Estimated by a model fitted to DFT

We ran surrogate r2SCAN+rVV10 on antiperovskite Ti3InN(100) on a rhombohedral Ni3Se2(10-11) substrate and found that its work of separation (WoS) is 3 J m-2. We ran surrogate r2SCAN+rVV10 on the Ca(001)–Sn-terminated orthorhombic perovskite-structured SrSnO3(010) interface (remark: this method failed a lab check: a work of adhesion's change between two substrates) and found that its interfacial cleavage energy is 3.3 J m-2. When Fddd TiSi2(111) on Fm-3m InTe(110) is calculated with surrogate r2SCAN+rVV10, the work of separation (WoS) is 0.9 J m-2. We ran surrogate r2SCAN+rVV10 on orthorhombic PtSi(100) on a L10 NbIr(101) substrate and found that its work of separation (WoS) is 3.7 J m-2.